ML-r2SCAN predicts that YNiSn (Pnma) has a cell volume per atom of 20.3 Å3/atom.
ML-r2SCAN+rVV10 gives the cubic TaC(100)/orthorhombic LaAsTe(100) interface a shortest interatomic distance across the interface of 2.73 Å.
ML-r2SCAN gives La4Al2O9 (P2_1/c) (at 300 K) a coherences' conductivity κC as a percentage of total lattice thermal conductivity of 26.7.
ML-r2SCAN gives Th3Ta2NbB12 (Immm) a Young's modulus of 445 GPa.
ML-r2SCAN+rVV10 predicts that SrCdSiSe4 (Ama2) (at 300 K) has a median MFP of heat-carrying phonons of 23.4 nm.
ML-r2SCAN + spin-orbit coupling predicts that Sr4P2Se (Cmcm) has a spin-splitting parameter α of the conduction band of 0.0000 eV Å.
ML-r2SCAN predicts that Te2ZnSn (Pmmn) has a max. plasma freq. of 1.44 eV.
ML-r2SCAN gives NaMg2IO6 (Pnnm) a mh* (DOS) of 9.3 m_0.